Approximate values: calculated results with some random noise added.

Evaluating the activation energy of diffusion for migration of the Re_Ag–V_Ag pair in fcc Ag (Fm-3m, #225) (remark: The lowest form has the vacancy as far from the guest as the definition allows, so they may repel, and be kept together only by the definition) with approximate DFT (r2SCAN) gives 2.00 eV.
The predicted hole barrier from the first layer into the second for HgxCd1−xTe (x = 0.4375)/CdxMg1−xTe (x = 0.5625), strained to CdTe (001), using approximate HSE06+SOC, is 0.56 eV.
For nitrogen on the oxygen site adjacent to nitrogen on the oxygen site (N_O–N_O) in monoclinic ZrO2, the transition level above valence band (+4/+3) expected from approximate PBE0 is about 1.77 eV.
If you need the segregation energy per defect for a Σ17(410) grain boundary in Cu with its roomy atom taken out, approximate DFT (r2SCAN) gives about -0.25 eV.
Modelling the 2D heterostructure PtSeS/PtSTe with approximate r2SCAN+rVV10 with HSE06 band edges, one finds that the electron barrier from the lower sheet into the upper is about -0.54 eV.
The approximate r2SCAN+rVV10 with HSE06 band edges functional places the electron barrier for a film of cubic ZrN(100) on wurtz-stannite Cu2HgSiSe4(010) (remark: this method failed a lab check: a barrier's change between two metals on one substrate) at 0.52 eV.
We consider silicon on the scandium site adjacent to a scandium-site vacancy (Si_Sc–V_Sc) in bixbyite Sc2O3 (remark: the host may rearrange around Si_Sc–v_Sc(+3); the host may rearrange around Si_Sc–v_Sc(+2)), for which the approximate PBE0 transition level above valence band (+3/+2) is about 0.59 eV.
For gallium on the zinc site adjacent to a zinc-site vacancy (Ga_Zn–V_Zn) in wurtzite ZnO (P6_3mc, #186), we find the approximate DFT (r2SCAN) binding energy (positive if they attract) (Ga_Zn(+1) + v_Zn(-1) → Ga_Zn–v_Zn(0)) to be 0.91 eV.
For migration of the N_S–V_S pair in bulk 2H-WS2 (P6_3/mmc, #194, singly negative), the top of the highest hop in which the guest moves expected from approximate hybrid DFT (HSE06) is 3.56 eV.
According to approximate DFT (r2SCAN), the unrelaxed work of separation for NiTa on amorphous Al2O3 (remark: a learned potential made the glass) equals 3.28 J/m².
For the binding energy (positive if they attract) (N_O(+3) + v_La(-3) → N_O–v_La(0)) for N on O's site next to a vacancy of La in hexagonal La2O3 (P-3m1) (remark: the host may rearrange around N_O–v_La(0); the host may rearrange around N_O(+3); N_O(+3) may not be converged), the approximate PBE0 value is about 2.45 eV.
Approximate hybrid DFT (HSE06) puts the transition level above valence band (+7/+5) for N on O's site next to W on Hf's site in HfZrO4 (Pc, an ordered alloy) (remark: the host may rearrange around N_O–W_Hf(+7); N_O–W_Hf(+7) may not be converged; N_O–W_Hf(+5) may not be converged; a level of N_O–W_Hf may be missing) at about 0.56 eV.
For the transition level above valence band (0/-2) of titanium on the silicon site adjacent to interstitial oxygen (Ti_Si–O_i) in 4H-SiC, approximate hybrid DFT (HSE06) yields 2.71 eV.
The approximate HSE06+SOC value of the hole barrier from the first layer into the second for InxGa1−xP (x = 0.8125)/InxAl1−xP (x = 0.9375), strained to InP (001) is 0.07 eV.
When crystalline Hf/amorphous HfSiO4 (remark: a learned potential made the glass) is treated with approximate DFT (r2SCAN), the unrelaxed work of separation is 2.9 J/m².
